Machine-learning estimates for materials that may not exist (not first-principles results).

ML-DFT-r2SCAN run on amorphous Si85Al15 oxynitride with 78% N (remark: a learned potential made the glass) finished: static dielectric constant = 8.1
ML-DFT-r2SCAN run on Sb₀.₃₃Te₀.₃₈Se₀.₂₉ glass (remark: a learned potential made the glass) finished: static dielectric constant = 39.7
ML-DFT-r2SCAN run on aluminum silicon hafnium zirconium oxynitride glass (Si/(Al+Si+Hf+Zr) = 0.22, Hf/(Al+Si+Hf+Zr) = 0.16, Zr/(Al+Si+Hf+Zr) = 0.09, N/(N+O) = 0.5) (remark: a learned potential made the glass) finished: static dielectric constant = 12.7
ML-DFT-r2SCAN run on Zr₀.₅₈Ba₀.₁₈Hf₀.₁₅Sc₀.₀₉O₁.₇₈ glass (remark: a learned potential made the glass) finished: static dielectric constant = 19.9